Estimates for ideal, clean interfaces

ErMg (110) (Pm-3m) covered by CoB (210) (Pnma)
functional: ML-estimated r2SCAN+rVV10
work of separation per unit area: 3.5 J/m2

Cu (111) (Fm-3m) covered by PdHg (111) (P4/mmm)
functional: ML-estimated r2SCAN+rVV10
work of separation per unit area: 2.6 J/m2

Cu3NbSe4 (100) (P-43m) covered by Cu2HgGeS4 (001) (I-42m)
functional: ML-estimated r2SCAN+rVV10
work of separation per unit area: 0.7 J/m2

ThOS (001) (P4/nmm) covered by AlAs (100) (F-43m)
functional: ML-estimated r2SCAN+rVV10
work of separation per unit area: 1.2 J/m2

Cs2O (0001) (R-3m) covered by Rb2PtCl6 (111) (Fm-3m)
functional: ML-estimated r2SCAN+rVV10
work of separation per unit area: 0.5 J/m2

P6/mmm HfB2(11-20) on P42/nmc ZrO2(100)
functional: ML-estimated r2SCAN+rVV10
remark: this method failed a lab check: work of separation
work of separation per unit area: 3.3 J/m2

Ba3W2O9 (11-20) (R-3c) covered by Ta2Se (001) (P4/nmm)
functional: ML-estimated r2SCAN+rVV10
remark: this method failed a lab check: work of separation
work of separation per unit area: 0.3 J/m2

R-3m CuGaO2(01-12) on Pbcm CaNb2O4(100)
functional: ML-estimated r2SCAN+rVV10
work of separation per unit area: 1.3 J/m2

W(110) on TiSi2(001) (C49 structure)
functional: ML-estimated r2SCAN+rVV10
remark: this method has passed no lab check, and failed one on pairs that react
interface separation energy: 4.3 J/m2

Ca3SnO (110) (Pm-3m) covered by CuGaO2 (01-12) (R-3m)
functional: ML-estimated r2SCAN+rVV10
work of separation per unit area: 1.1 J/m2

P63/mmc Li3As(10-10) on P-3m1 HfSe2(0001)
functional: ML-estimated r2SCAN+rVV10
work of separation per unit area: 0.4 J/m2

In6WO12 (0001) (R-3) covered by Pd (111) (Fm-3m)
functional: ML-estimated r2SCAN+rVV10
remark: this method failed a lab check: work of separation
work of separation per unit area: 1.3 J/m2

TlInS2 (10-12) (P63/mmc) covered by SiGe (110) (F-43m)
functional: ML-estimated r2SCAN+rVV10
work of separation per unit area: 1.3 J/m2

V3B2 (110) (P4/mbm) covered by ThTe (100) (Pm-3m)
functional: ML-estimated r2SCAN+rVV10
work of separation per unit area: 4.3 J/m2

HfMo2 (111) (Fd-3m) covered by TmMg (110) (Pm-3m)
functional: ML-estimated r2SCAN+rVV10
work of separation per unit area: 3.5 J/m2

R-3m RbErS2(10-11) on F-43m YPtSb(110)
functional: ML-estimated r2SCAN+rVV10
work of separation per unit area: 1 J/m2

GaAs (110) (F-43m) covered by Co2FeSi (111) (Fm-3m)
functional: ML-estimated r2SCAN+rVV10
remark: this method failed a lab check: work of separation
work of separation per unit area: 2.6 J/m2

Ir (110) (Fm-3m) covered by YbHg (110) (Pm-3m)
functional: ML-estimated r2SCAN+rVV10
work of separation per unit area: 3.5 J/m2

ZnGeN2 (010) (Pna21) covered by KLaO2 (10-14) (R-3m)
functional: ML-estimated r2SCAN+rVV10
work of separation per unit area: 1.6 J/m2

KDyS2 (0001) (R-3m) covered by CaAgP (10-10) (P-62m)
functional: ML-estimated r2SCAN+rVV10
work of separation per unit area: 1.1 J/m2

NaBr (100) (Fm-3m) covered by Hg3S2Cl2 (100) (I213)
functional: ML-estimated r2SCAN+rVV10
work of separation per unit area: 0.3 J/m2

I4/mcm Mo2B(211) on Pm-3m AuZn(100)
functional: ML-estimated r2SCAN+rVV10
work of separation per unit area: 3.1 J/m2

TlBr (110) (Pm-3m) covered by PtSb (10-10) (P63/mmc)
functional: ML-estimated r2SCAN+rVV10
remark: this method failed a lab check: work of separation
work of separation per unit area: 0.4 J/m2

KBrO3 (11-20) (R3m) covered by YCu5 (10-10) (P6/mmm)
functional: ML-estimated r2SCAN+rVV10
remark: this method failed a lab check: work of separation
work of separation per unit area: 5.8 J/m2

TaAs (001) (I41md) covered by TiGa3 (112) (I4/mmm)
functional: ML-estimated r2SCAN+rVV10
work of separation per unit area: 4 J/m2

Cmcm LaRh(001) on P42/mnm MgF2(100)
functional: ML-estimated r2SCAN+rVV10
remark: this method failed a lab check: work of separation
work of separation per unit area: 0.6 J/m2

MgTi2O5 (110) (Cmcm) covered by Pt3Si (110) (C2/m)
functional: ML-estimated r2SCAN+rVV10
remark: this method failed a lab check: work of separation
work of separation per unit area: 1.2 J/m2

Mg2Si (110) (Fm-3m) covered by HfSe2 (0001) (P-3m1)
functional: ML-estimated r2SCAN+rVV10
work of separation per unit area: 0.5 J/m2

BAsO4 (100) (I-4) covered by NbPd3 (101) (I4/mmm)
functional: ML-estimated r2SCAN+rVV10
remark: this method failed a lab check: work of separation
work of separation per unit area: 3.1 J/m2

BaNb4O6 (001) (P4/mmm) covered by CoGa (111) (Pm-3m)
functional: ML-estimated r2SCAN+rVV10
work of separation per unit area: 2 J/m2

TiAl (101)/C-terminated tungsten carbide-structured WC (0001)
functional: ML-estimated r2SCAN+rVV10
remark: this method has passed no lab check, and failed one on pairs that react
interface separation energy: 7.8 J/m2

NaNO3 (10-14) (R-3c) covered by ZnO (10-10) (P63mc)
functional: ML-estimated r2SCAN+rVV10
work of separation per unit area: 0.8 J/m2